Properties predicted by machine learning

ML-DFT-HSE06 run on KSiAtHF₂ in Imm2 finished: predicted band gap = 3.58 eV
ML-DFT-HSE06 run on HoRbAs₄O₁₂ in Aem2 (remark: 4f levels left out) finished: predicted band gap = 5.00 eV
ML-DFT-HSE06 run on MnCeVO5 in P21/m finished: predicted band gap = 2.22 eV
ML-DFT-HSE06 run on GaTi5Se8 in P1 finished: predicted band gap = 0.68 eV
an ML model of an optimally tuned hybrid with spin-orbit coupling run on PbTi3O7 in R-3 finished: predicted band gap = 3.47 eV
ML-DFT-HSE06 run on K2NaSbF6 in Cm finished: predicted band gap = 5.92 eV
ML-DFT-HSE06 run on CuAcBaSe₃ in Cmcm finished: predicted band gap = 2.08 eV
ML-GW (G₀W₀@r2SCAN) run on NbLaCa₂O₆ in R3 finished: predicted band gap = 6.03 eV
ML-HSE06+D3 run on LiPF₆ in P-3 finished: predicted band gap = 10.47 eV
ML-DFT-HSE06 run on Pb₂Tl₃BaCl₉ in Pc finished: predicted band gap = 4.15 eV
ML-DFT-HSE06 run on LiBH₃ in C2/m finished: predicted band gap = 6.21 eV
ML-DFT-HSE06 run on TiCrN₂ in R-3m finished: predicted band gap = 0.00 eV
ML-DFT-HSE06 run on Sc₃YNp₄Se₈ in R-3m finished: predicted band gap = 0.00 eV
ML-DFT-HSE06 run on BaMn12Sn2Po9 in P1 finished: predicted band gap = 0.98 eV
ML-DFT-HSE06 run on BaTeSe3 in Pnma finished: predicted band gap = 1.77 eV
ML-DFT-HSE06 run on Fe₂Li₃F₇ in C2/c finished: predicted band gap = 3.87 eV
ML-DFT-HSE06 run on TiTl₄O₄ in P4/mbm finished: predicted band gap = 2.13 eV
ML-DFT-HSE06 run on CuKRbAs in P2₁/m finished: predicted band gap = 1.73 eV
ML-DFT-HSE06 run on PbOHI in P-4m2 finished: predicted band gap = 3.32 eV
ML-DFT-HSE06 run on TlH2F3 in R3c finished: predicted band gap = 6.16 eV
an ML model of an optimally tuned hybrid run on Hf₃YN₅ in R3 finished: predicted band gap = 2.25 eV
ML-DFT-HSE06 run on VCoS₄ in Pmn2₁ finished: predicted band gap = 0.20 eV
ML-DFT-HSE06 run on Ca3SrFe2 in Immm finished: predicted band gap = 0.00 eV
ML-DFT-HSE06 run on CdSc₂P₂S₆ in C2/c finished: predicted band gap = 2.16 eV